Estimates for ideal, clean interfaces

{"compound": "Cmmm Ta5B6(010) on R-3c Ni3C(10-14)", "method": "ML-predicted r2SCAN+rVV10", "ideal work of separation [J/m^2]": 5.66}
{"compound": "MgCu2-type HfMo2(100)/hexagonal TiSe(10-10) junction", "method": "ML-predicted r2SCAN+rVV10", "ideal work of separation [J/m^2]": 2.64}
{"compound": "cubic Ir(110)/orthorhombic PtGe(011) junction", "method": "ML-predicted r2SCAN+rVV10", "ideal work of separation [J/m^2]": 3.54}
{"compound": "Pm-3m NiAl(110) on I-42m Cu2HgSiTe4(001)", "method": "ML-predicted r2SCAN+rVV10", "remark": "this method failed a lab check: work of separation", "ideal work of separation [J/m^2]": 0.95}
{"compound": "interface between Fe(110) and IrO2(100)", "method": "ML-predicted r2SCAN+rVV10", "remark": "this method has passed no lab check, and failed one on pairs that react", "ideal work of separation [J/m^2]": 3.92}
{"compound": "cubic Ba3SnO(100)/cubic LaSe(100) junction", "method": "ML-predicted r2SCAN+rVV10", "ideal work of separation [J/m^2]": 0.99}
{"compound": "cubic ThN(100)/cubic LaRh2(100) junction", "method": "ML-predicted r2SCAN+rVV10", "ideal work of separation [J/m^2]": 2.78}
{"compound": "interface between Ni(111) and rutile-type GeO2(101)", "method": "ML-predicted r2SCAN+rVV10", "remark": "this method failed a lab check: a work of adhesion's change between two substrates", "ideal work of separation [J/m^2]": 1.93}